# Surrogate-model predictions for possibly hypothetical materials (not calculations)

ML-r2SCAN+rVV10 predicts that the (001) surface of SrRhSi (space group P4/nmm) has a vacuum work function of 2.77 eV.
ML-DFT (r2SCAN) gives the (101) face of orthorhombic Hf3BOTe (space group Pmma) a vacuum work function of 3.60 eV.
ML-DFT (PBEsol) predicts that the (001) face of tetragonal Al2SrGe2 (space group I4/mmm) has a vacuum work function of 2.06 eV.
ML-DFT (r2SCAN) gives the (112) face of orthorhombic Pt10Zr5Ta3 (space group Cmcm) a vacuum work function of 4.13 eV.
ML-DFT (r2SCAN) predicts that the (0001) face of trigonal Zr2CTe2 (space group P-3m1) has a vacuum work function of 4.99 eV.
ML-DFT (PBEsol) predicts that the (113) face of orthorhombic Al3Zn3Sc2 (space group Amm2) has a vacuum work function of 4.08 eV.
ML-DFT (r2SCAN) predicts that the (001) face of orthorhombic Rh4Ca5 (space group Pnma) has a vacuum work function of 2.71 eV.
ML-DFT (r2SCAN) gives the (100) face of orthorhombic AuAg2Ge (space group Pmmn) a vacuum work function of 4.62 eV.
ML-DFT (r2SCAN) gives the (131) face of orthorhombic PdDy2Ge6 (space group Cmce) a vacuum work function of 4.10 eV.
ML-DFT (r2SCAN) predicts that the (001) face of tetragonal GaSrPt2 (space group P4/mmm) has a vacuum work function of 1.73 eV.
ML-DFT (r2SCAN) gives the (112) face of tetragonal Zn2Ag2Sc3 (space group I4mm) a vacuum work function of 3.49 eV.
ML-DFT (r2SCAN) predicts that the (102) face of tetragonal MnGaRu2 (space group P4/mmm) has a vacuum work function of 4.71 eV.
ML-DFT (r2SCAN) predicts that the (110) face of cubic NiFe4Zr (space group F-43m) has a vacuum work function of 3.94 eV.
ML-DFT (r2SCAN) predicts that the (111) face of monoclinic GaY2Ge (space group P21/m) has a vacuum work function of 3.72 eV.
ML-DFT (r2SCAN) predicts that the (10-11) surface of Zr3Al3Si2 (space group P-62m) has a vacuum work function of 4.02 eV.
ML-DFT (r2SCAN) predicts that the (210) face of orthorhombic PtYb (space group Pnma) has a vacuum work function of 3.43 eV.